Formula  Symmetry  Case  Functional  Remark  Result
Sr3ZnPdO6  R-3c, No. 167  neutral Sr-site vacancy, Sr-rich conditions  ML-DFT-r2SCAN  -  defect formation energy 8.57 eV
Zr2GeO2  I4/mmm, No. 139  neutral Ge-site vacancy, Ge-rich conditions  ML-DFT-r2SCAN  -  defect formation energy 1.26 eV
InAs1−xPx (x = 0.875)/In0.875Ga0.125As0.375P0.625 (substrate: AlSb(001))  -  -  ML-HSE06+SOC  this method failed a lab check  hole barrier from the first layer into the second -0.11 eV
Lu5Si3 on AlGaAs2(001)  -  -  ML-r2SCAN with HSE06 band edges  this method failed a lab check  electron barrier 0.56 eV
LuSc14Ni7Ag7Pt3  P3m1, No. 156  -  ML-DFT-r2SCAN  -  shear modulus 34.1 GPa
Mn2C  P63/mmc, No. 194  -  ML-DFT-r2SCAN  -  bulk modulus 150 GPa
Mg4Al6O12Te  I-43m, No. 217  Mg-site vacancy, at the chemical potential limit most favorable to the defect  ML-r2SCAN with HSE06 band edges  further charges may be stable  formation energy with Fermi level in mid gap 3.61 eV
Au(111) on Al-terminated Nb2AlC(0001) (211 MAX structure)  -  -  ML-r2SCAN+rVV10  this method failed a lab check  work of separation 3.28 J/m²
ScAsSe3  P21/m  -  ML-r2SCAN and r2SCAN+rVV10  -  static permittivity 20.1
SrB2Te4  P21/c, No. 14  (010) face, from the bulk band edges  ML-DFT-HSE06  -  ionization potential 4.93 eV
SnPtTe  P213, No. 198  (100) face  ML-DFT-r2SCAN  -  adsorption energy of O by r2SCAN 1.19 eV
GaScO3  R3, No. 146  -  ML-DFT-r2SCAN  without LO-TO splitting  top optical phonon 678 cm⁻¹
Hf6ZrTi  Amm2, No. 38  -  ML-DFT-r2SCAN  -  plasma frequency 3.26 eV
NdGeTaO6  P312  neutral O vacancy, O-rich  ML-DFT-r2SCAN  -  defect formation energy 4.92 eV
ErCrGe  Cmcm, No. 63  -  ML-DFT-r2SCAN  4f levels left out  predicted band gap 0.00 eV
ZnxCd1−xSe (x = 0.5)/GaAs1−xSbx (x = 0.6875) (substrate: InP(110))  -  -  ML-HSE06+SOC  this method failed a lab check  electron barrier from the first layer into the second 0.42 eV
SrIn4Ge2  Cmmm, No. 65  (010) face  ML-DFT-r2SCAN  -  work function 3.66 eV
non-crystalline Ba0.74W0.26O1.52  -  -  ML-r2SCAN+rVV10  a learned potential made the glass  density 5.82 g/cm³
Sr2Ni2Zn  R-3m, No. 166  (01-15) face  ML-r2SCAN+rVV10  -  surface energy 0.79 J/m²
amorphous Ge75Cu21Ti4 oxide  -  -  ML-DFT-r2SCAN  a learned potential made the glass  static dielectric constant 7.17
Mn4FeCu3P8  I4/mmm, No. 139  -  ML-r2SCAN+rVV10  -  predicted band gap 0.00 eV
In0.3125Ga0.6875As0.1875Sb0.8125/ZnTe on ZnTe(001)  -  -  ML-HSE06+SOC  this method failed a lab check  hole barrier from the first layer into the second 0.71 eV
non-crystalline P0.54Mg0.28Te0.18  -  -  ML-r2SCAN+rVV10  a learned potential made the glass  formation energy -0.44 eV/atom
YIrGaAl4  P4/mmm  neutral Ga vacancy, Ga-rich  ML-DFT-r2SCAN  -  defect formation energy 1.80 eV
SrGa2Sn2  P4/nmm  -  ML-DFT-r2SCAN  -  shear modulus 13.2 GPa
Sc2Al3Ga3O12  Cc  -  ML-DFT-r2SCAN  -  static permittivity 13.2
MnCuNiF6  C2/c  -  ML-r2SCAN+U  -  shear modulus 29.7 GPa
Cr2O3  R-3, No. 148  neutral Cr-site vacancy, Cr-rich conditions  ML-r2SCAN+U  -  defect formation energy 6.50 eV
Sc3Ti6C2N5  Cmcm, No. 63  neutral N-site vacancy, N-rich conditions  ML-DFT-r2SCAN  -  defect formation energy 4.09 eV
1L BiOCl/NiAl(110)  -  -  ML-r2SCAN+rVV10 with HSE06 band edges  this method failed a lab check  electron barrier -0.01 eV
non-crystalline Ga0.31In0.25Sn0.25Zn0.19O1.53  -  -  ML-r2SCAN+rVV10  a learned potential made the glass  density 6.16 g/cm³
NaNbS3  Cmcm, No. 63  -  ML-DFT-r2SCAN  -  shear modulus 26.6 GPa